{"compound": "orthorhombic Ba₂PtO₅ (100) surface", "space_group": "Pnma", "method": "ML-r2SCAN", "ionisation energy [eV]": 4.36}
{"compound": "tetragonal Ti₂Co₂SnSe (001) surface", "space_group": "P4̄m2", "method": "ML-r2SCAN+rVV10", "ionisation energy [eV]": 3.99}
{"compound": "H29C27BrN2O5", "space_group": "Pm-3m", "system": "(310) surface", "method": "ML-r2SCAN", "ionisation energy [eV]": 5.47}
{"compound": "tetragonal Sr₄MgO₅ (001) surface", "space_group": "I4/m", "method": "ML-r2SCAN", "ionisation energy [eV]": 3.70}
{"compound": "KNa3Al4Se6", "space_group": "C2/m", "system": "(131) surface", "method": "ML-r2SCAN+rVV10", "ionisation energy [eV]": 4.56}
{"compound": "rhombohedral Rb₂LiNp₃O₁₂ (101̄4) surface", "space_group": "R3̄m", "method": "ML-r2SCAN", "ionisation energy [eV]": 6.14}
{"compound": "orthorhombic Ho₃InS₆ (121) surface", "space_group": "Pnnm", "method": "ML-r2SCAN", "remark": "4f levels left out", "ionisation energy [eV]": 5.86}
{"compound": "BeAlRhO4", "space_group": "P4122", "system": "(110) surface", "method": "ML-r2SCAN", "ionisation energy [eV]": 5.35}
{"compound": "orthorhombic As₂O₅ (arsenic pentoxide)", "space_group": "Fdd2", "system": "(100) slab", "method": "ML-r2SCAN", "ionisation energy [eV]": 9.06}
{"compound": "monoclinic Li₂Cu₂O₃ (103) surface", "space_group": "P2/m", "method": "ML-r2SCAN", "ionisation energy [eV]": 4.28}
{"compound": "monoclinic HfGa₂O₅ (011) surface", "space_group": "P2₁/c", "method": "ML-r2SCAN", "ionisation energy [eV]": 7.22}
{"compound": "monoclinic ordered Ga₀.₇₅Al₀.₂₅N (010) surface", "space_group": "Cm", "method": "ML-r2SCAN", "ionisation energy [eV]": 5.87}